ML-r²SCAN gives amorphous Al73Si18Zr9 oxide (remark: a learned potential made the glass) a static dielectric constant of 8.7.